About these data: all values are estimated by a machine-learned model of the named method and are neither calculated nor measured. Some random noise has been added.

For a system consisting of TaN-ended Ta2N(10-11) (ε-Fe2N structure) coated with Mo(110), with Ti at 3/4 monolayer coverage at the boundary (remark: this method has passed no lab check, and failed one on pairs that react), the surrogate r2SCAN+rVV10 relaxed separation work is 4.62 J/m².
With exchange and correlation described by surrogate r2SCAN, the relaxed film-substrate work of separation for an overlayer of Ni(111) on α-silicon nitride-type Si3N4(0001) with 0.11 ML of S at the buried interface (remark: not checked against measurements) is 1.5 J/m².
In this work, the dopant segregation energy for Zn at an interstitial site at the interface between ZrGe2 and SiGe(001) (remark: an idealized interface) at the surrogate r2SCAN level is -2.2 eV.
With exchange and correlation described by surrogate HSE06, the neutral-state binding energy for one Sn atom in place of a host Zn atom and interstitial Zn in adjacent positions in the ZnO (P63mc) lattice is -0.28 eV.
Note that the surrogate r2SCAN work of separation for SrO-ended SrTiO3(001) (cubic perovskite structure) coated with Cu(111), with 2.6 atoms of Cl per square nanometre at the boundary (remark: not checked against measurements) is about 0.4 J/m2.
According to surrogate r2SCAN+rVV10, the work of adhesion (energy per area to part the interface into relaxed surfaces, leaving the impurity where the energy is lower) for Sn(100) on tugarinovite-type MoO2(100) with S at a dose of 1.0e15 cm^-2 between them (remark: this method has passed no lab check, and failed one on pairs that react) equals 1.3 J/m2.
Applied to N occupying one Ge site at the interface between amorphous Zr0.8Sc0.2O1.9 and Ge(001) (remark: an idealized interface; a learned potential made the glass), surrogate r2SCAN gives the interfacial segregation energy (energy at the preferred interface site, taking the semiconductor interior as zero) as -1.3 eV.
What does surrogate HSE06 give for the pair binding energy of the nearest-neighbour pair of Co occupying one Ge site and Au on the Ge sublattice in quartz-type GeO2 (remark: all defects neutral)? 1.8 eV.
The surrogate r2SCAN+rVV10 number for the relaxed work of separation (cost per unit area of detaching the film, with the impurity on the more favourable face) of the CuAu(101)/TiSi2(111) (C54 structure) junction incorporating Mg at a dose of 8.9e14 cm^-2 (remark: this method has passed no lab check, and failed one on pairs that react) is about 1.9 J/m².
The value we adopt for the surrogate HSE06 pair binding energy (energy of the isolated neutral defects minus that of the neutral pair) of an empty O lattice site in hafnon, HfSiO4 after capturing one F atom in an interstitial position is about 9.1 eV.
